{"formula": "H₂₀C₂₂BrN₃O₁₂", "sg": "P2₁, monoclinic", "xc": "ML-r2SCAN+rVV10", "hole effective mass m_h* [m₀]": 13.7}
{"formula": "B1 Ba1 Li1 O3", "sg": "P2₁3, cubic", "case": "temperature: 300", "xc": "ML-DFT (r2SCAN)", "average lattice thermal conductivity κ_L at 300 K without isotope scattering (Boltzmann transport equation, r2SCAN) [W/mK]": 1.62}
{"formula": "ML BiOI in contact with Pt (111)", "xc": "ML-r2SCAN+rVV10", "unrelaxed work of adhesion [J/m^2]": 0.61}
{"formula": "Au1 Bi1 O2", "sg": "R3̄m, rhombohedral", "case": "temperature: 300", "xc": "ML-DFT (r2SCAN)", "average lattice thermal conductivity κ_L at 300 K without isotope scattering (Boltzmann transport equation, r2SCAN) [W/mK]": 5.9}
{"formula": "a-SiO₂/a-HfO₂ (oxide layer: 75% Nd + 25% Zr)", "xc": "ML-DFT (r2SCAN)", "remark": "a learned potential made the glass; this method failed a lab check; the HfO2 is largely crystalline", "V_th shift [V]": -0.464}
{"formula": "Ca6Sb2AsP", "sg": "P21/c", "case": "Li on Ca's site", "xc": "ML-DD-RSH-CAM", "remark": "further charges may be stable", "(0/-) charge transition level above the VBM [eV]": 0.30}
{"formula": "amorphous SiMgOx (Si:Mg = 77:23)", "xc": "ML-DFT (r2SCAN)", "remark": "a learned potential made the glass", "ΔE_form [eV per atom]": -2.91}
{"formula": "β-AlGaO3/β-Al1.5In0.5O3 on β-AlGaO3(−201)", "xc": "an ML model of a dielectric-dependent hybrid + SOC", "remark": "this method failed a lab check", "valence band offset E_v(β-AlGaO₃) − E_v(β-Al₁.₅In₀.₅O₃) [eV]": -0.24}
{"formula": "S5 Sr6 Te1", "sg": "C2/m, monoclinic", "xc": "ML-hybrid DFT (HSE06)", "estimated electronic band gap [eV]": 2.95}
{"formula": "P21 HfZrO4(001) [ferroelectric hafnia (100)] on R-3m MgCN2(01-12)", "xc": "ML-r2SCAN+rVV10 with HSE06 band edges", "valence band offset E_v(HfZrO₄) − E_v(MgCN₂) [eV]": -1.50}
{"formula": "Au4 Cu1 Ga1 Mg2", "sg": "R3̄m, rhombohedral", "xc": "ML-DFT (r2SCAN)", "plasma frequency ω_p [eV]": 7.64}
{"formula": "GaVSiO6", "sg": "I-42d", "xc": "ML-DFT (r2SCAN)", "shear modulus G [GPa]": 33.2}
{"formula": "O8 Pu1 Sr1 Te2", "sg": "C2/m, monoclinic", "xc": "ML-r2SCAN+rVV10", "remark": "without LO-TO splitting", "highest optical phonon frequency at Γ [cm⁻¹]": 833}
{"formula": "P42/mnm IrO2(110) on Pnma Mg2SiO4(100)", "xc": "ML-r2SCAN+rVV10 with HSE06 band edges", "remark": "this method failed a lab check", "electron barrier height [eV]": 4.45}
{"formula": "Cu(001) on Sn-ended SrSnO3(010) (orthorhombic perovskite structure)", "xc": "ML-r2SCAN+rVV10", "remark": "this method failed a lab check", "reversible work per unit area to separate the interface into two free surfaces [J/m^2]": 1.74}
{"formula": "As1 H2 Li1 O4", "sg": "Pna2₁, orthorhombic", "case": "(100) slab, from the bulk band edges", "xc": "ML-DFT (r2SCAN)", "ionization energy [eV]": 7.87}